ML-r2SCAN+rVV10 predicts that amorphous Zr53Hf32Si15 oxynitride with 59% N (remark: a learned potential made the glass) has a Young's modulus of 155 GPa.

ML-r2SCAN+rVV10 predicts that amorphous Si0.216B0.148N0.636:H (12 at.% H, ρ = 2.541 g/cm³) (remark: a learned potential made the glass) has a Young's modulus of 194 GPa.

ML-r²SCAN gives amorphous P73B20Co7 (remark: a learned potential made the glass; the modulus is about 15% above a fully relaxed glass's) a Young's modulus of 82 GPa.

ML-r²SCAN gives amorphous Ni62Zr22Hf16 (remark: a learned potential made the glass; the modulus is about 15% above a fully relaxed glass's) a Young's modulus of 103 GPa.

ML-r2SCAN+rVV10 predicts that amorphous Ge56H44 at 2.461 g/cm³ (remark: a learned potential made the glass) has a Young's modulus of 112 GPa.

ML-r2SCAN+rVV10 gives amorphous As26Ge13Te61 (remark: a learned potential made the glass) a Young's modulus of 19.8 GPa.

ML-r2SCAN+rVV10 gives amorphous B48Al29Si23 oxide (remark: a learned potential made the glass) a Young's modulus of 54 GPa.

ML-r2SCAN+rVV10 predicts that amorphous (Zr0.83Te0.17)O2 (remark: a learned potential made the glass) has a Young's modulus of 114 GPa.